WRh2Pt [Pm-3m] by ML-r2SCAN -> plasma frequency 4.28 eV
orthorhombic scandium titanium oxide (Sc2TiO5) [Cmc2_1], Mg(Sc) by an ML model of the study of a defect (r2SCAN, against HSE06's band edges, with one trapped carrier's self-interaction removed) (remark: further charges may be stable) -> defect's formation energy in mid-gap, under the growth that favours it 0.40 eV